Cu migration by the vacancy mechanism in Cu2InGaS4 (I-4) (charge: 1, path: the easiest) was studied in ML-HSE06 on a learned potential's paths, where its activation barrier for hopping equals 1.1 eV.